Output of a DFT surrogate for real and hypothetical materials (not first-principles results)

Ca3 Fe2 Ga2 (space group No. 65) | ML-DFT (r2SCAN) | interband ε2 at 5 eV: 4.43
La2 Pt5 Sn4 (space group No. 69) | ML-DFT (r2SCAN) | interband ε2 at 5 eV: 8.42
In1 Ni1 Ti1 Zr1 (space group No. 216) | ML-DFT (r2SCAN) | interband ε2 at 5 eV: 9.1
La2RhCo7 (space group P-4m2) | ML-DFT (r2SCAN) | interband ε2 at 5 eV: 6.97